Machine-learning estimates, not calculations

Compound; Theory; Remark; Work of separation [J m⁻²]
Fm-3m HoTe(100) on I-4 Cu2ZnGeTe4(001); estimated r²SCAN+rVV10; this method failed a lab check: work of separation; 1.15